The following values are all machine-learning estimates of the named functional's results, rather than calculations or measurements. Some random noise has been added.

Question: For Sc at an interstitial site at the interface between La3Se4 (relaxed from COD 1537932) and Ge (100) (remark: an idealized interface), what is the dopant segregation energy (positive if the dopant prefers the semiconductor interior to every interface site) in ML-estimated r2SCAN? Answer: -1.8 eV.
This section concerns an interstitial Zr atom located at the SiGe (110)/Zn boundary (remark: an idealized interface), whose interfacial segregation energy in ML-estimated r2SCAN is -2.9 eV.
For the Cu interstitial at the ScZn/Si (100) interface (remark: an idealized interface), ML-estimated r2SCAN gives the segregation energy (negative when the best interface site is more stable than a site inside the semiconductor) as about -1.7 eV.
As for a substitutional Al atom at the interface of Ge (100) with an overlayer of Mg (remark: an idealized interface), the bulk-to-interface segregation energy with ML-estimated r2SCAN comes out at about -0.4 eV.
The ML-estimated r2SCAN interfacial dopant segregation energy for the Fe interstitial where PtGa2 (fluorite type) meets Ge (111) (remark: an idealized interface) is about -2.8 eV.
Density functional theory with ML-estimated r2SCAN puts the energy of segregation (dopant at the optimal interface site minus dopant in the semiconductor) for As substituting for Si at the W (bcc)/Si (111) interface (remark: an idealized interface) at about -0.3 eV.
Entry for the P-on-Si substitution at an interface site in the Ba/SiGe (110) stack (remark: an idealized interface): ML-estimated r2SCAN dopant segregation energy (best interface site relative to the semiconductor interior, negative if the interface is preferred) = -1.7 eV.
For the Cl_i defect at the interface that Ge (111) forms with Pd2Ge (remark: an idealized interface), the dopant segregation energy at the ML-estimated r2SCAN level of theory is -2.18 eV.
The ML-estimated r2SCAN solute segregation energy (energy with the dopant at its preferred interface site less that with it in the semiconductor) for the Ga-on-Si substitution at the interface of VGe2 on SiGe (110) (remark: an idealized interface) is -0.1 eV.
The ML-estimated r2SCAN interfacial dopant segregation energy for substitutional Ge placed at the IrO2 (rutile type)-on-Si (110) interface (remark: an idealized interface) is 0.3 eV.
The ML-estimated r2SCAN number for the segregation energy (energy change on moving the dopant from inside the semiconductor to its most stable interface site) of a substitutional Te atom at the boundary between Si (100) and a film of CoAl (remark: an idealized interface) is -1.5 eV.
ML-estimated r2SCAN | the Sn (white tin)/Ge (100) interface with substitutional Be on the Ge site (remark: an idealized interface) | minimum segregation energy (interface minus semiconductor interior, at the most favourable site) | -0.3 eV
The short answer is that the ML-estimated r2SCAN segregation energy for the Sc3Si5/Si (100) heterointerface hosting Mn at an interstitial site (remark: an idealized interface) is -2.0 eV.
Note that the ML-estimated r2SCAN bulk-to-interface segregation energy for interstitial Zn at the interface of SiGe (100) with an overlayer of V3Ge (remark: an idealized interface) is -2.0 eV.
Entry for an extra O atom between lattice sites at the interface of Ta0.7La0.3O2.2 on Si (100) (remark: an idealized interface; a learned potential made the glass): ML-estimated r2SCAN segregation energy (best interface site versus semiconductor bulk, negative values favour pile-up) = -0.89 eV.
Modelling an interface between Ti3Pt5 and Si (110) containing one O atom in an interstitial position (remark: an idealized interface) with ML-estimated r2SCAN, one finds that the minimum segregation energy (interface minus semiconductor interior, at the most favourable site) is -0.5 eV.
This section concerns interstitial Cr at the interface between Pd5B2 (relaxed from COD 1525620) and Si (100) (remark: an idealized interface), whose bulk-to-interface segregation energy in ML-estimated r2SCAN is -1.6 eV.
For the segregation energy (best interface site versus semiconductor bulk, negative values favour pile-up) for one Au atom in an interstitial position at the interface that Ge (100) forms with Ni2Ga3 (relaxed from COD 7221118) (remark: an idealized interface), the ML-estimated r2SCAN value is -2.5 eV.
